Machine-learning estimates, not calculations

When HfGeO<sub>4</sub> (001) with an AgMg (110) overlayer is calculated with ML-r2SCAN+rVV10 (remark: this method failed a lab check: a work of adhesion's change between two substrates), the work of separation is 1.52 J/m².

When the YCu<sub>5</sub> (0001) [P6/mmm]/PbSe (110) [Fm-3m] interface is calculated with ML-r2SCAN+rVV10 (remark: this method failed a lab check: work of separation), the work of separation is 1.5 J/m².

When the TiAlN<sub>2</sub> (110) [P4/mmm] [rock salt (100)]/ThGe (100) [Fm-3m] interface is calculated with ML-r2SCAN+rVV10, the work of separation is 1.75 J/m².

When the MnSb (10-10) [P6<sub>3</sub>/mmc]/Nb<sub>3</sub>Ge (110) [Pm-3n] interface is calculated with ML-r2SCAN+rVV10, the work of separation is 2.88 J/m².

We ran ML-r2SCAN+rVV10 on the BaCu<sub>4</sub>S<sub>3</sub> (011) [Cmcm]/KLuS<sub>2</sub> (10-14) [R-3m] interface and found that its work of separation is 0.85 J/m².

When the Na (110) [Im-3m]/SrSnO<sub>3</sub> (010) [Pnma] interface is calculated with ML-r2SCAN+rVV10 (remark: this method failed a lab check: work of separation), the work of separation is 1.87 J/m².

When the BaSb<sub>2</sub>O<sub>6</sub> (10-11) [P-31m]/K<sub>2</sub>Pt (110) [Fm-3m] interface is calculated with ML-r2SCAN+rVV10, the work of separation is 0.79 J/m².

We ran ML-r2SCAN+rVV10 on the BaAg<sub>5</sub> (10-10) [P6/mmm]/AlB<sub>2</sub> (10-11) [P6/mmm] interface and found that its work of separation is 1.56 J/m².

We ran ML-r2SCAN+rVV10 on Cmcm MgTi2O5(001) on C2/c YNbO4(010) and found that its work of separation is 1.19 J/m².

When the CdZnTe<sub>2</sub> (100) [P-4m2] [zincblende (110)]/RbBr (100) [Fm-3m] interface is calculated with ML-r2SCAN+rVV10, the work of separation is 0.2 J/m².

When the BaNiF<sub>6</sub> (10-10) [R-3m]/SrZrN<sub>2</sub> (10-14) [R-3m] interface is calculated with ML-r2SCAN+rVV10, the work of separation is 2.6 J/m².

We ran ML-r2SCAN+rVV10 on the Nd<sub>2</sub>O<sub>3</sub> (0001) [P-3m1]/SrMg<sub>2</sub>As<sub>2</sub> (0001) [P-3m1] interface and found that its work of separation is 1 J/m².